compound  symmetry  method  ω<sub>p</sub> [eV]
monoclinic Hf<sub>2</sub>PtAu  P2<sub>1</sub>/m  ML-r2SCAN  3.30